Learned estimates of DFT results for known or invented materials (not first-principles results).

We ran ML-r²SCAN+rVV10 on thortveitite-type Y2Si2O7 (111) with a CuAu (101) overlayer (remark: this method failed a lab check) and found that its ideal work of separation is 0.77 J/m2.

When N on O's site in SrCa2Si3O9 (space group P-1) is calculated with ML-r²SCAN with HSE06 band edges (remark: further charges may be stable), the (0/−1) CTL above the VBM is 2.22 eV.

We ran ML-r²SCAN+rVV10 on CaF2 (111) [Fm-3m] grown on PtCoO2 (01-12) [R-3m] (remark: this method failed a lab check) and found that its ideal work of separation is 0.85 J/m2.

When BaGaRhO4 (space group P4122) is calculated with ML-r²SCAN (remark: without LO-TO splitting), the highest optical phonon frequency at Γ is 684 cm-1.

We ran ML-r²SCAN+rVV10 on amorphous 59SrO-41HfO2 (mol%) (remark: a learned potential made the glass) and found that its mass per unit volume is 6.30 g/cc.

When Sr3Ga2O6 (space group R3) is calculated with ML-r²SCAN, the high-frequency relative permittivity is 3.22.

When the (100) surface of Gd3Si6N11 (space group P4bm) (from the bulk band edges) is calculated with ML-r²SCAN+rVV10, the ionization potential (IP) is 4.82 eV.

When beta-anhydrous magnesium sulfate is calculated with ML-r²SCAN, the average electron effective mass is 0.51 m_0.